Calculated results with some random noise added

| Crystal | Space group | System | Theory | Remark | Binding energy (Fermi level at the valence band maximum, energy cost of separating the pair) [eV] |
|---|---|---|---|---|---|
| IGZO | P2/m, #10 | lithium-nitrogen pair (Li(Zn)–N(O)), long-range-ordered alloy | approximate HSE06 | the host may rearrange around Li_Zn–N_O(+6); Li_Zn–N_O(+6) may not be converged; N_O(+5) may not be converged | 1.01 |